# Properties predicted by machine learning for possibly hypothetical materials (not simulated directly)

(20$\bar{1}$)-oriented SnSi$_{5}$ surface (No. 12) / ML-r²SCAN / surface energy 1.17 J/m2
Hf8Si (I4/mmm), (001) surface / ML-r²SCAN / surface energy 1.84 J/m2
(201)-oriented Fe$_{7}$In$_{3}$ surface (No. 12) / ML-r²SCAN / surface energy 1.36 J/m2
(112)-oriented Ca$_{2}$HgSb$_{4}$ surface (No. 115) / ML-r2SCAN+rVV10 / surface energy 0.59 J/m2
HgAl2S4 (P-42c), (100) surface / ML-r2SCAN+rVV10 / surface energy 0.64 J/m2
(010)-oriented In$_{5}$Au$_{4}$Te surface (No. 65) / ML-GGA-PBEsol / surface energy 0.44 J/m2
(211)-oriented GdGa$_{3}$MoCl$_{2}$O$_{8}$ surface (No. 221) / ML-r²SCAN / surface energy 0.69 J/m2
VSe (R-3m), (01-15) surface / ML-r²SCAN / surface energy 0.82 J/m2
Nb6VBr7 (P31), (10-10) surface / ML-r²SCAN / surface energy 0.07 J/m2
(11$\bar{2}$)-oriented ArCdSe$_{3}$O surface (No. 12) / ML-r2SCAN+rVV10 / surface energy 0.27 J/m2
(110)-oriented Sc$_{3}$Ag$_{4}$Ba$_{4}$ surface (No. 55) / ML-r²SCAN / surface energy 0.54 J/m2
Sn$_{3}$N$_{4}$ (tin nitride) (No. 220), (321) surface plane / ML-r²SCAN / surface energy 1.56 J/m2
(130)-oriented PrNi$_{2}$Cu$_{3}$ surface (No. 44) / ML-r²SCAN / surface energy 1.60 J/m2
(001)-oriented Ge$_{4}$Li$_{2}$Zn$_{3}$ surface (No. 10) / ML-r²SCAN / surface energy 0.63 J/m2
(122)-oriented Rb$_{4}$Li$_{6}$Be$_{5}$Sn$_{5}$Te$_{20}$ surface (No. 47) / ML-r2SCAN+rVV10 / surface energy 0.38 J/m2
(103)-oriented MnRhPdGe surface (No. 119) / ML-r²SCAN / surface energy 1.37 J/m2